Within ML-r²SCAN, Al₂In₅Pd₁₃Rh₄ (#166) is found to have a plasma frequency of 3.3 eV.

Ca₂Fe₂O₅ (#46) was studied in ML-r²SCAN, where its r2SCAN electronic dielectric constant equals 4.9.